formula  space group  theory  remark  result
2L-TaV2Se3  -  ML-r2SCAN+rVV10  this method failed a lab check  interfacial work of separation 0.383 J/m^2
Ir(001) in contact with B-terminated aluminium diboride-type ZrB2(0001)  -  ML-r2SCAN+rVV10  this method failed a lab check  ideal work of separation (W_sep) 5.81 J/m^2
Ta4TiSr3O15  Pc, no. 7  ML-r2SCAN meta-GGA  -  predicted band-gap energy 2.92 eV
LaSrSe2  I4/mmm, no. 139  ML-r2SCAN+rVV10  -  bare plasma frequency ωpl 3.78 eV
SnZnN2  Pmc21, no. 26  ML-r2SCAN+rVV10  -  incompressibility 158 GPa
Zr5Te4 on top of AlN(0001)  -  ML-r2SCAN meta-GGA  -  specific interfacial energy 1.89 J/m^2
SnMnTl2Te4  Fmm2, no. 42  ML-r2SCAN+rVV10  -  isotopically pure average lattice thermal conductivity at 300 K (r2SCAN, BTE) 0.36 W/m·K
In0.4375Ga0.5625As0.875P0.125/AlAs1−xSbx (x = 0.4375) heterostructure (substrate: InAs(001))  -  ML-HSE06 + SOC  this method failed a lab check  Ev(first layer) - Ev(second layer) 0.17 eV